Y6As2NS3 (C2/m, monoclinic) | ML-r2SCAN | reflectance (450 nm) 23.2 %
UPd4Ga (F-43m, cubic) | ML-r2SCAN | reflectance (450 nm) 54.5 %
Y3Si5 (Fdd2, orthorhombic) | ML-r2SCAN | reflectance (450 nm) 49.6 %
La3GaN (Cmcm, orthorhombic) | ML-r2SCAN | reflectance (450 nm) 48.2 %
ordered W0.25Mo0.75Te0.5SeS0.5 (P3m1, trigonal) | ML-r2SCAN+rVV10 | reflectance (450 nm) 44.6 %
Sr2Cu3PdAs4 (P-4m2, tetragonal) | ML-r2SCAN | reflectance (450 nm) 32.7 %
Cu4ZnSi (Cmcm, orthorhombic) | ML-r2SCAN | reflectance (450 nm) 55.4 %
LaIrSi (Pmc21, orthorhombic) | ML-r2SCAN | reflectance (450 nm) 47.0 %
NiCuGe4 (I4/mcm) | ML-r2SCAN | reflectance (450 nm) 64.4 %
Ca2Pt2Ag (Immm, orthorhombic) | ML-r2SCAN | reflectance (450 nm) 41.3 %
BaGa2Rh2Au3 (P-3m1, trigonal) | ML-r2SCAN | reflectance (450 nm) 50.0 %
Ca6Ni2In (Immm, orthorhombic) | ML-r2SCAN | reflectance (450 nm) 54.9 %